Estimates, from a fitted model

Each compound, then its ML-estimated band gap [eV]
Pd$_{3}$Ta$_{2}$S$_{8}$ (space group P$\bar{3}$m1, trigonal), 1.19
Cs$_{4}$HgSe$_{3.2}$S$_{0.8}$HO$_{0.5}$, 1.83
AgTl$_{5}$Ge$_{2}$Se$_{7}$, 1.25
Zn$_{0.38}$Hg$_{0.62}$S, 1.46
K$_{3}$Ga$_{0.02}$In$_{1.98}$As$_{3}$, 1.01
AgIn$_{3}$P$_{2}$Se$_{1.75}$Te$_{0.25}$, 0.90
Sc$_{0.6}$Y$_{0.4}$Ta$_{2}$NO$_{5}$, 2.66
Hg$_{3}$Rb$_{4}$CaBr$_{9}$, 3.06